Surrogate-model predictions

{"formula": "In(101)/SiTe2(0001) stack", "xc": "ML-predicted r2SCAN+rVV10", "work of separation [J m⁻²]": 0.66}
{"formula": "Imm2 SrSi6N8(010) on P-3m1 ZrS2(0001)", "xc": "ML-predicted r2SCAN+rVV10", "work of separation [J m⁻²]": 0.35}